crystal, symmetry, system, theory, remark, trap level Et − Ev (+/0) [eV]
CuLa3As2Te2, Fdd2, copper vacancy (V_Cu), ML-r2SCAN with HSE06 band edges, further charges may be stable, 0.04
CaSr2O3, P-3m1, oxygen vacancy (V_O), ML-HSE06 hybrid DFT, further charges may be stable, 3.95
Bi2Mg2Ba, P-3m1, chromium-for-magnesium substitution (Cr_Mg), ML-r2SCAN+rVV10 with HSE06 band edges, further charges may be stable, 0.06
ScCd2AgO4, I-42m, strontium-for-silver substitution (Sr_Ag), ML-HSE06 hybrid DFT, further charges may be stable, 1.45
Zn5Se4S, R3m, Ni on Zn's site, ML-HSE06 hybrid DFT, further charges may be stable, 0.01
Ba9Te3Se4S2, P-3m1, hydrogen interstitial (H_i), ML-DD-RSH-CAM, further charges may be stable, 1.93
Cu3NbSe2S2, Cmm2, Ni on Cu's site, ML-r2SCAN with HSE06 band edges, further charges may be stable, 0.45
lithium orthogermanate (Li4GeO4), Cmcm, nickel-for-lithium substitution (Ni_Li), ML-r2SCAN with HSE06 band edges, further charges may be stable, 3.78
Y2NBr3, C2/m, silicon-for-nitrogen substitution (Si_N), ML-r2SCAN with HSE06 band edges, further charges may be stable, 1.89
AlZnON, Pmc21, indium-for-zinc substitution (In_Zn), ML-r2SCAN with HSE06 band edges, further charges may be stable, 3.37
Bi2KCsO4, C2, oxygen self-interstitial (O_i), ML-r2SCAN with HSE06 band edges, further charges may be stable, 0.66
DyPdBi, F-43m, Sn on Bi's site, ML-HSE06 hybrid DFT, further charges may be stable; 4f levels left out, 0.01
Sr6Sb2AsP, P21/c, Sb vacancy, ML-r2SCAN+rVV10 with HSE06 band edges, further charges may be stable, 1.49
Mg4Se3Te, Pmn21, fluorine-for-tellurium substitution (F_Te), ML-DD-RSH-CAM, further charges may be stable, 3.10
Sn3Ge2Te8Pb3, C2, Sb on Sn's site, ML-DD-RSH-CAM, further charges may be stable, 0.50
SbSH, P21/m, sulfur-on-hydrogen antisite (S_H), ML-HSE06 hybrid DFT, further charges may be stable, 0.90
GdSiSe3, P21/c, selenium-on-silicon antisite (Se_Si), ML-HSE06 hybrid DFT, further charges may be stable, 0.68
bismuth pyrotitanate (Bi2Ti2O7), C2/m, chlorine-for-oxygen substitution (Cl_O), ML-HSE06 hybrid DFT, further charges may be stable, 3.06
cuspidine (Ca4Si2O7F2), -, sulfur-for-fluorine substitution (S_F), ML-r2SCAN with HSE06 band edges, further charges may be stable, 2.10
Ga7ScN8, Cm, silicon-for-gallium substitution (Si_Ga), ML-r2SCAN with HSE06 band edges, further charges may be stable, 3.35
LaGa3N4, P-43m, nitrogen self-interstitial (N_i), ML-HSE06 hybrid DFT, further charges may be stable, 1.30
palladium monoselenide (PdSe), P42/mbc, nitrogen-for-selenium substitution (N_Se), ML-r2SCAN with HSE06 band edges, further charges may be stable, 0.39
Te4MoW3Se4, P63mc, selenium-on-tellurium antisite (Se_Te), ML-r2SCAN with HSE06 band edges, further charges may be stable, 0.01
Cu3ZnO4, Pmmm, O vacancy, ML-r2SCAN with HSE06 band edges, further charges may be stable, 1.07
LiKF2, I4/mcm, fluorine self-interstitial (F_i), ML-r2SCAN with HSE06 band edges, further charges may be stable, 0.93
orthorhombic lanthanum orthotantalate, -, oxygen vacancy (V_O), ML-HSE06 hybrid DFT, further charges may be stable, 4.51
Ti2Fe3As2, R3m, Ti on Fe's site, ML-r2SCAN with HSE06 band edges, further charges may be stable, 0.56
ZnBa4Si2N6, Fddd, silicon vacancy (V_Si), ML-HSE06 hybrid DFT, further charges may be stable, 1.66
HgAg2GeS4, Pc, fluorine-for-sulfur substitution (F_S), ML-HSE06 hybrid DFT, further charges may be stable, 1.53
Na8Si3GeTe4O24, P3121, O vacancy, ML-HSE06 hybrid DFT, further charges may be stable, 2.19
Zn2CdS3, Cc, chlorine-for-sulfur substitution (Cl_S), ML-HSE06 hybrid DFT, further charges may be stable, 2.82
ZnCdSe2, P3m1, cadmium self-interstitial (Cd_i), ML-r2SCAN+rVV10 with HSE06 band edges, further charges may be stable, 1.66